{"compound": "Au with Cr in solid solution (500 K)", "method": "ML-DFT (r2SCAN)", "ΔG_seg at grain boundaries [eV]": -0.09}
{"compound": "amorphous Ge44Sn29S27", "method": "ML-r2SCAN+rVV10", "remark": "a learned potential made the glass", "gravimetric density [g cm⁻³]": 4.97}
{"compound": "monoclinic Cs3RbGe4Au4S12", "space_group": "No. 12", "method": "ML-hybrid DFT (HSE06)", "optical permittivity ε_opt": 4.37}
{"compound": "monoclinic BiZnS2Cl", "space_group": "No. 11", "method": "ML-DFT (r2SCAN)", "modulus of rigidity (G) [GPa]": 15.1}
{"compound": "erbium stannate pyrochlore", "method": "ML-DFT (r2SCAN)", "average lattice thermal conductivity κ_L at room temperature without isotope scattering (Boltzmann transport equation, r2SCAN) [W m⁻¹ K⁻¹]": 3.06}
{"compound": "MgEr/Si(100) interface, with interfacial Pd", "method": "ML-r2SCAN with HSE06 band edges", "remark": "this method failed a lab check; 4f levels left out", "barrier height Φ_Bn [eV]": 0.23}
{"compound": "Fm-3m NbN(100) on Fd-3m TiW(100) [bcc (100)], fit 3", "method": "ML-r2SCAN+rVV10", "remark": "this method failed a lab check", "work per unit area to separate the interface into two free surfaces [J m⁻²]": 4.44}
{"compound": "amorphous 63SiO2-14.4B2O3-13.7Al2O3-8.9Na2O (mol%)", "method": "ML-r2SCAN+rVV10", "remark": "a learned potential made the glass", "Young's modulus E [GPa]": 55}